Estimates for ideal, clean interfaces

Task: estimate the ML-predicted r²SCAN+rVV10 result for cubic GaSb(100) grown on cubic ZnTe(100).
Answer: work of separation per unit area 1.55 J m⁻²

Task: estimate the ML-predicted r²SCAN+rVV10 result for cubic CoGa(111) grown on FeB-type ZrGe(001).
Answer: work of separation per unit area 4.01 J m⁻²

Task: estimate the ML-predicted r²SCAN+rVV10 result for tetragonal ZrS(001) grown on cubic AuZn(100).
Answer: work of separation per unit area 0.98 J m⁻²

Task: estimate the ML-predicted r²SCAN+rVV10 result for tetragonal Nb5Si3(110) grown on hexagonal WC(11-20).
Answer: work of separation per unit area 4.36 J m⁻²

Q: What does ML-predicted r²SCAN+rVV10 give for hexagonal AuSn(10-10) grown on tetragonal TiAlN2(110) [rock salt (100)]?
A: The work of separation per unit area is 1.03 J m⁻².

Q: What does ML-predicted r²SCAN+rVV10 give for trigonal HfS2(0001) grown on B1 KF(100)?
A: The work of separation per unit area is 0.2 J m⁻².

Task: estimate the ML-predicted r²SCAN+rVV10 result for tetragonal MoO2(100) grown on rhombohedral Fe2O3(01-12) (remark: this method failed a lab check: work of separation).
Answer: work of separation per unit area 2.09 J m⁻²

Task: estimate the ML-predicted r²SCAN+rVV10 result for I4/mcm Ta2Si(112) on Fd-3m Pd13Te3(111).
Answer: work of separation per unit area 4.76 J m⁻²

Task: estimate the ML-predicted r²SCAN+rVV10 result for tetragonal CrO2(110) grown on orthorhombic Ba3P4(110) (remark: this method failed a lab check: work of separation).
Answer: work of separation per unit area 1.59 J m⁻²

Task: estimate the ML-predicted r²SCAN+rVV10 result for Fd-3m Bi2Ir2O7(100) on Fm-3m HfC(100).
Answer: work of separation per unit area 1.81 J m⁻²

Task: estimate the ML-predicted r²SCAN+rVV10 result for Pnma TaVO5(100) on P-3m1 Hf2N2S(01-11).
Answer: work of separation per unit area 0.61 J m⁻²

Q: What does ML-predicted r²SCAN+rVV10 give for body-centered cubic Na(110) grown on cubic ScAl3(111)?
A: The work of separation per unit area is 0.98 J m⁻².

Task: estimate the ML-predicted r²SCAN+rVV10 result for P63/mmc V2AlC(10-10) on P42/mnm IrO2(100).
Answer: work of separation per unit area 3.17 J m⁻²

Q: What does ML-predicted r²SCAN+rVV10 give for cubic antiperovskite Na3OCl(110) grown on cubic ZnSe2(110)?
A: The work of separation per unit area is 0.98 J m⁻².

Q: What does ML-predicted r²SCAN+rVV10 give for Os(0001) in contact with TiSi-terminated Mn5Si3-structured Ti5Si3(10−11) (remark: this method has passed no lab check, and failed one on pairs that react)?
A: The interface separation energy is 4.23 J m⁻².

Task: estimate the ML-predicted r²SCAN+rVV10 result for cubic AuZn(110) grown on orthorhombic Sc2S3(001) (remark: this method failed a lab check: work of separation).
Answer: work of separation per unit area 0.95 J m⁻²